Properties predicted by machine learning for possibly hypothetical materials:

## ordered In0.5Al0.5S (Cc)
ML-HSE06 results
high-frequency dielectric constant: 7.2

## CsZn2GaP2N6 (R-3m), temperature: 300
ML-r²SCAN results
isotopically pure average lattice thermal conductivity at 300 K (r2SCAN, BTE): 10 W/m·K

## Fr9Cu9Te6As10 (R-3m)
ML-r²SCAN+rVV10 results
formation energy: -0.5 eV atom⁻¹

## β-Al1.25In0.25Ga0.5O3/β-(AlxGa1−x)2O3 (x = 0.625) heterostructure (substrate: β-Al0.5Ga1.5O3(010))
an ML model of a dielectric-dependent hybrid+SOC results
remark: this method failed a lab check
valence band step from β-Al1.25Ga0.75O3 to β-Al1.25In0.25Ga0.5O3: -0.1 eV

## Si0.0625Ge0.9375/Si0.875Sn0.125 on Ge(110)
ML-HSE06+SOC results
remark: this method failed a lab check
conduction band step from Si0.0625Ge0.9375 to Si0.875Sn0.125: -0.3 eV

## non-crystalline S0.81Ga0.1Ge0.09
an ML model of a learned potential results
density ρ: 2.4 g/cc

## GaAs/In0.5625Al0.25Ga0.1875As0.8125P0.1875 heterostructure (substrate: InP(001))
ML-HSE06+SOC results
remark: this method failed a lab check
valence band step from In0.5625Al0.25Ga0.1875As0.8125P0.1875 to GaAs: 0.4 eV

## Ba2TeO (R-3m)
ML-r²SCAN+rVV10 results
remark: without LO-TO splitting
highest-frequency Γ mode without LO–TO splitting: 293 cm⁻¹

## 1L WSi2N4 on a CuZn (110) electrode
ML-r²SCAN+rVV10 with HSE06 band edges results
remark: this method failed a lab check
Schottky barrier height for electrons: 1.5 eV

## NaBrF4 (sodium tetrafluorobromate(III)) (C2/c)
ML-r²SCAN+rVV10 results
predicted E_gap: 3.7 eV

## PSbF10 (P-1)
ML-r²SCAN+rVV10 results
remark: without LO-TO splitting
highest-frequency Γ mode without LO–TO splitting: 974 cm⁻¹

## V (110)/diamond-type C (111) stack
ML-r²SCAN+rVV10 with HSE06 band edges results
Schottky barrier height for electrons: 4.0 eV

## amorphous Si72Y21Ta7 oxide
an ML model of a learned potential results
density ρ: 3.2 g/cc

## Sc8In8Hg16Te5Se35 (Cmc21)
ML-r²SCAN+rVV10 results
remark: without LO-TO splitting
highest-frequency Γ mode without LO–TO splitting: 286 cm⁻¹

## Ti4Nb3Mo4 (C2/m), (110) surface
ML-RPBE results
DFT (RPBE) adsorption energy for H*: -0.8 eV

## Ca8V6O19 (Amm2), neutral vacancy on the oxygen sublattice (v_O), O-rich growth conditions
ML-r²SCAN results
energy of formation: 4.4 eV